Neural-network predictions for known or invented materials (not first-principles results):

- ZrTe$_2$–MoTe$_2$ monolayer interface: ML-r2SCAN+rVV10 unrelaxed W$_{sep}$ 0.27 J m⁻²
- Al2Ag2TeSe2S in P-1: ML-G0W0 with spin-orbit coupling estimated energy band gap 2.50 eV
- Ta$_2$La$_4$O$_{11}$ in P-1: ML-hybrid DFT (HSE06) total (electronic + ionic) dielectric constant 26.3
- Pt with Ca in solid solution (400 K): ML-DFT (r2SCAN) grain-boundary segregation free energy ΔG$_{seg}$ -0.92 eV